These calculated values have been blurred a little, so none is exact

alpha-Al2O3 (R-3c), (La_Al + Si_Al) complex by approximate DFT-HSE06 (remark: some electrons of La_Al–Si_Al(-3) may be the host's own) => transition level ε(-/3-) measured from the VBM 7.01 eV
monoclinic HfO2, diffusion of O-site F via O vacancies, q=+1 by approximate DFT-r2SCAN => migration energy in the (1 0 0) plane 3.01 eV
α-quartz SiO2 (P3221), Al on Si's site next to N on O's site by approximate DFT-HSE06 => pair binding energy for (Al_Si–N_O)²⁻ from Al_Si⁻ + N_O⁻ (positive if bound) -2.01 eV
4H-SiC, (Be_Si + O_C) complex by approximate DFT-HSE06 => pair binding energy for neutral defects (positive if bound) 6.71 eV
diamond-cubic C, Ge interstitial migration, q=+2 by approximate DFT-HSE06 => ΔE_m for 3D migration 5.66 eV
ZnO, (Ag_Zn + S_O) complex by approximate DFT-HSE06 => pair binding energy for n-type limit, E_F = E_c (positive if bound) 0.49 eV
rhombohedral LaAlO3, Br interstitial migration, q=-1 by approximate DFT-HSE06 => ΔE_m for 3D migration 1.42 eV
GaAs, (Ga_As + Se_As) complex by approximate DFT-HSE06 => pair binding energy for (Ga_As–Se_As)⁰ from Ga_As⁻ + Se_As⁺ (positive if bound) 0.18 eV